Machine-learning estimates for real and hypothetical materials.

Gd₂ScTiV₂O₈ (#28)
functional: ML-r²SCAN+U
bulk modulus: 168 GPa